Machine-learning estimates, not calculations

TiSe₂(0001) grown on LaOS(110); ML-estimated r2SCAN+rVV10 (remark: this method failed a lab check: work of separation); work of separation: 0.54 J/m²